All values below are estimates from a machine-learned model of what the named method would give, not calculations or measurements. Some random noise has been added.

Here the binding energy Eb (neutral defects, energy cost of separating the pair) for the complex formed by a Hf interstitial and a S interstitial in zinc-blende BAs is given by ML-estimated HSE06 as 2.0 eV.
Applied to a C_i-V_F pair in cubic CaF2, ML-estimated HSE06 gives the binding energy Eb (neutral pair from neutral constituents, > 0 is attractive) as about 4.5 eV.
The predicted binding energy (neutral pair from neutral constituents, energy cost of separating the pair) for the Zr-Te pair (Zr(i)–Te(P)) in zinc-blende GaP, using ML-estimated HSE06, is about -0.08 eV.
With ML-estimated HSE06, the binding energy (positive if they attract) (between neutral defects) for Se on Sb's site next to interstitial Co in zinc-blende GaSb (F-43m) is 0.0 eV.
The complex binding energy (energy released on pairing) for neutral defects for the Si_Se-Al_W complex in 2H-WSe2 (#194), according to ML-estimated HSE06, is about 0.5 eV.
The complex binding energy (neutral pair from neutral constituents, positive if bound) that ML-estimated HSE06 assigns to Bi on O's site next to interstitial Fe in β-Ga2O3 (C2/m) is about 1.6 eV.
Checked the ML-estimated HSE06 E$_{bind}$ (neutral defects, > 0 is attractive) for the complex formed by Re substituting for Ga and a Pd interstitial in CuAu-type In$_{0.5}$Ga$_{0.5}$As (ordered arrangement of the alloy atoms) and got 0.96 eV.
With ML-estimated HSE06, the binding energy (drop in energy from two distant neutral defects to one neutral pair) for the first-neighbour pair formed by a single O adatom and one Bi atom in place of a host Mo atom in ML MoTe2 is about 0.62 eV.
In this work, the binding energy (positive if they attract) (between neutral defects) for interstitial Co next to interstitial O in bixbyite In2O3 (Ia-3) at the ML-estimated HSE06 level is 3.5 eV.
The ML-estimated HSE06 value of the binding energy of the complex (positive if bound) for neutral defects for a Be-on-Zn substitution next to Ru at an interstitial site in zincblende ZnS (No. 216) is 1.25 eV.
Density functional theory with ML-estimated HSE06 puts the pair binding energy (neutral defects, positive = bound) for a vacancy of Hf next to interstitial Cl in HfSiO4 (I41/amd) at 7.8 eV.
ML-estimated HSE06 binding energy (positive if they attract) (between neutral defects) for a bromine–phosphorus defect pair (BrN–PN) in β-silicon nitride (P6_3/m, No. 176): 1.2 eV.
If ML-estimated HSE06 is used for the (Mg<sub>B</sub> + Co<sub>B</sub>) complex in cubic BAs (F-43m), the resulting binding energy E<sub>b</sub> for neutral defects (positive means attraction) is 0.3 eV.
Property: association energy for neutral pair from neutral constituents (energy cost of separating the pair); system: interstitial H next to interstitial Mo in zinc-blende AlAs (F-43m); ML-estimated HSE06 value: about 1.7 eV.
